At the ML-HSE06 + SOC level, the interface of Hg0.1875Zn0.8125S0.8125Te0.1875 with Al0.0625Ga0.9375As0.875Sb0.125, (110) orientation, at the in-plane lattice constant of GaAs (remark: this method failed a lab check) shows a barrier height for holes going from Hg0.1875Zn0.8125S0.8125Te0.1875 to Al0.0625Ga0.9375As0.875Sb0.125 of -0.96 eV.
At the ML-r²SCAN level, a dilute Cu dopant in iridium (Ir) [Fm-3m, cubic] shows a solution energy E_sol (elemental solute reference) of 0.48 eV.
At the ML-r2SCAN+rVV10 level, the Cu2Se2S(310) surface [C2/m, monoclinic] shows a workfunction of 5.35 eV.
According to ML-HSE06, amorphous Si–Ta–O–N (28.6 at.% Si, 6.7 at.% Ta, 45.9 at.% O and 18.8 at.% N) (remark: a learned potential made the glass) has a predicted E_g including tail states of 3.39 eV.
According to ML-r2SCAN+rVV10, amorphous Ge35As31S34 (remark: a learned potential made the glass) has a ΔE_form of -0.07 eV per atom.
At the ML-r²SCAN level, ISi2Sb3 [Cc, monoclinic] shows a heat of formation of 0.05 eV per atom.
At the ML-HSE06 + SOC level, Si0.1875Ge0.6875Sn0.125/GaP0.5625Sb0.4375 on Ge(001) (remark: this method failed a lab check) shows a barrier height for holes going from Si0.1875Ge0.6875Sn0.125 to GaP0.5625Sb0.4375 of 0.36 eV.
At the ML-r²SCAN level, the GaSr2Ge3(51-2) surface [Cm, monoclinic] shows a ΔE_Cl* (r2SCAN) of -2.09 eV.
According to ML-r2SCAN+D3, amorphous GeSiAsSeS (atomic ratio Ge:Si:As:Se:S = 9:10:23:9:49) (remark: a learned potential made the glass) has a predicted energy gap excluding band tails of 2.16 eV.
At the ML-r²SCAN level, the (201) face of iron rhodium (FeRh) [P4/mmm, tetragonal] shows a surface energy γ of 2.43 J/m².
According to ML-HSE06, the ZnSr2O3(010) surface [C2/c, monoclinic] (from the bulk band edges) has an ionization energy of 3.94 eV.
At the ML-r²SCAN level, the neutral v_V defect in Ga4V2Hf [I4/mmm, tetragonal] (in the vanadium-rich limit) shows a formation enthalpy of 2.00 eV.
According to ML-HSE06 + SOC, the interface of AlAs with GaAs1−xPx (x = 0.75), (001) orientation, at the in-plane lattice constant of GaAs (remark: this method failed a lab check) has a barrier height for electrons going from AlAs to GaAs0.25P0.75 of 0.05 eV.
According to ML-PBEsol, Sn3AgTa5 [P63/mcm, hexagonal] has a modulus of rigidity (G) of 76 GPa.
At the ML-r2SCAN+rVV10 level, the AgCdGeBS6(010) surface [Cc, monoclinic] shows an ionization energy of 5.74 eV.
At the ML-r²SCAN level, the Hf6In2GaGeRu2(10-1) surface [P21/m, monoclinic] shows a surface energy γ of 1.60 J/m².